Approximate values from a learned model for materials that may not exist (not calculations)

crystal; symmetry; method; remark; result
Sr₂AlNiO₆; C2/m; ML-hybrid DFT (HSE06); -; estimated band gap Eg 0.60 eV
CaAu2GaGe; P4/nmm; ML-DFT (r2SCAN); -; formation energy per atom -0.55 eV/atom
(001) TlTeS surface; C2; ML-r2SCAN+rVV10; -; ionisation energy 4.46 eV
TiHf/a-SiO₂; -; ML-DFT (r2SCAN); a learned potential made the glass; unrelaxed work of adhesion 3.50 J/m2